ML-r²SCAN+rVV10 with HSE06 band edges predicts that a Se_As center in As2Se3 (space group C2/m) (under the most favorable growth conditions for the defect) (remark: further charges may be stable) has an energy of formation for net charge +1 with the electron chemical potential at the VBM of 0.31 eV.
ML-r²SCAN with HSE06 band edges gives a N_O center in ordered Mg0.5Zn0.5O (space group Pmc21) (under the most favorable growth conditions for the defect) (remark: further charges may be stable) an energy of formation for net charge +1 with the electron chemical potential at the VBM of 1.85 eV.
ML-r²SCAN with HSE06 band edges gives a V_F center in Fr2KScF6 (space group Fm-3m) (under the most favorable growth conditions for the defect) (remark: further charges may be stable) an energy of formation for net charge +1 with the electron chemical potential at the VBM of -5.47 eV.
ML-r²SCAN+rVV10 with HSE06 band edges gives interstitial H in Na3Tb2InSe6 (space group C2/m) (in the growth that favours it most) (remark: further charges may be stable) an energy of formation for net charge +1 with the electron chemical potential at the VBM of 0.35 eV.
ML-r²SCAN with HSE06 band edges predicts that an O_P center in NaP (space group P212121) (under the most favorable growth conditions for the defect) (remark: further charges may be stable) has an energy of formation for net charge +1 with the electron chemical potential at the VBM of 2.04 eV.
ML-r²SCAN+rVV10 with HSE06 band edges gives a Sr_Ag center in AgInGeTe4 (space group I-4) (under the most favorable growth conditions for the defect) (remark: further charges may be stable) an energy of formation for net charge +1 with the electron chemical potential at the VBM of 1.06 eV.
ML-r²SCAN+rVV10 with HSE06 band edges predicts that interstitial Se in MgHg3Se4 (space group P-43m) (in the growth that favours it most) (remark: further charges may be stable) has an energy of formation for net charge +1 with the electron chemical potential at the VBM of 1.06 eV.
ML-r²SCAN with HSE06 band edges predicts that Mg on Ga's site in Sr2AgGaO3S (space group P4/nmm) (in the growth that favours it most) (remark: further charges may be stable) has an energy of formation for net charge +1 with the electron chemical potential at the VBM of 1.19 eV.
ML-r²SCAN+rVV10 with HSE06 band edges gives a La_In center in ordered InAs0.5P0.5 (space group R3m) (under the most favorable growth conditions for the defect) (remark: further charges may be stable) an energy of formation for net charge +1 with the electron chemical potential at the VBM of 2.44 eV.
ML-r²SCAN+rVV10 with HSE06 band edges gives interstitial H in Ba3S4I2 (space group C2/c) (in the growth that favours it most) (remark: further charges may be stable) an energy of formation for net charge +1 with the electron chemical potential at the VBM of 0.29 eV.
ML-r²SCAN with HSE06 band edges gives F on O's site in CaLaON (space group Pbcm) (in the growth that favours it most) (remark: further charges may be stable) an energy of formation for net charge +1 with the electron chemical potential at the VBM of -1.72 eV.
ML-r²SCAN with HSE06 band edges gives S on Ba's site in Ba2GeO4 (space group P21/c) (in the growth that favours it most) (remark: further charges may be stable) an energy of formation for net charge +1 with the electron chemical potential at the VBM of 1.20 eV.
ML-r²SCAN with HSE06 band edges gives a Rh_Sn center in Hf7SnO16 (space group P-1) (under the most favorable growth conditions for the defect) (remark: further charges may be stable) an energy of formation for net charge +1 with the electron chemical potential at the VBM of -0.61 eV.
ML-r²SCAN+rVV10 with HSE06 band edges predicts that a Sn_Al center in CaAl2SnAs4 (space group I-42m) (under the most favorable growth conditions for the defect) (remark: further charges may be stable) has an energy of formation for net charge +1 with the electron chemical potential at the VBM of -0.55 eV.
ML-r²SCAN with HSE06 band edges gives a Cl_O center in SiCO3 (space group Pnma) (under the most favorable growth conditions for the defect) (remark: further charges may be stable) an energy of formation for net charge +1 with the electron chemical potential at the VBM of -0.25 eV.
ML-r²SCAN with HSE06 band edges gives Al on Be's site in Y3BeAlS7 (space group P63) (in the growth that favours it most) (remark: further charges may be stable) an energy of formation for net charge +1 with the electron chemical potential at the VBM of -2.26 eV.